Estimated by a model fitted to DFT

## Cmc21 K2S3(110) on P-3m1 HfS2(0001)
ML-r2SCAN+rVV10 results
ideal work of separation (W_sep): 0.28 J/m^2